ML-r2SCAN predicts that Hf3Co4 (space group Immm) has an electrical resistivity at 300 K of 38.9 uOhm cm.
an ML model of the study of adsorption in HSE06 (starting from r2SCAN's structures) gives the (100) cubic Ni₃CrS₄ surface (space group P-43m) an Ead of O using HSE06 of 1.66 eV.
ML-r2SCAN+rVV10 with HSE06 band edges gives Zn (0001) on top of SrSnO₃ (001) (orthorhombic perovskite structure) an electron injection barrier of 0.20 eV.
ML-r2SCAN gives tetragonal TiMn₅Sn₂ (space group P-4m2) a predicted band gap of 0.00 eV.
ML-r2SCAN with HSE06 band edges gives Nb3Sb on Si(111), with segregated As (remark: this method failed a lab check) an electron injection barrier of 0.35 eV.
ML-r2SCAN predicts that tetragonal Sc₂AgGa₉ (space group P4/mmm) has a formation energy per atom of -0.27 eV/atom.
ML-r2SCAN+rVV10 gives tetragonal CaAuSb (space group I4₁md) a plasma frequency ωp of 1.56 eV.
ML-r2SCAN gives amorphous Al56Ti24Co20 oxynitride with 50% N (remark: a learned potential made the glass) a low-frequency dielectric constant of 15.6.
ML-r2SCAN gives a single copper impurity atom in Pt an enthalpy of dissolution of the solute from its elemental form of -0.45 eV.
ML-r2SCAN+rVV10 gives amorphous Sn66B28Zn6 oxide (remark: a learned potential made the glass) a ΔE_form of -1.89 eV/atom.
ML-r2SCAN gives largely disordered IrTi on amorphous Al2O3 (remark: a learned potential made the glass) a work of adhesion Wad for rigid separation of 3.75 J/m².
ML-r2SCAN+rVV10 gives orthorhombic Mn₆HgAl₂ (space group Immm) a K0 of 82 GPa.